Within ML-r²SCAN+U, Bi$_{5}$Mo$_{2}$O$_{12}$ (space group Pmn2$_{1}$, #31) (for T = 300 K) is found to have a τ$_{median}$ of heat-conducting phonons of 7.3 ps.

Within ML-r²SCAN+U, CaCdNiF$_{6}$ (space group P-1, #2) (for T = 300 K) is found to have a τ$_{median}$ of heat-conducting phonons of 5.5 ps.

AuAlWO$_{6}$ (space group P2/c, #13) (for T = 300 K) was studied in ML-r²SCAN+U, where its τ$_{median}$ of heat-conducting phonons equals 18.1 ps.

ordered Cd$_{0.5}$Zn$_{0.5}$GeSb$_{2}$ (space group I-4, #82) (for T = 300 K) was studied in ML-r2SCAN, where its τ$_{median}$ of heat-conducting phonons equals 93 ps.

In4AlP5 (space group P-4m2) (at 300 K) was studied in ML-r²SCAN+rVV10, where its τ$_{median}$ of heat-conducting phonons equals 171 ps.

Within ML-r2SCAN, YLaN$_{2}$ (space group R-3m, #166) (for T = 300 K) is found to have a τ$_{median}$ of heat-conducting phonons of 3.90 ps.

MgZnSi2O6 (space group C2/c) (at 300 K) was studied in ML-r2SCAN, where its τ$_{median}$ of heat-conducting phonons equals 6.5 ps.

Sn$_{2}$O$_{3}$F$_{2}$ (space group P-1, #2) (for T = 300 K) was studied in ML-r2SCAN, where its τ$_{median}$ of heat-conducting phonons equals 10.2 ps.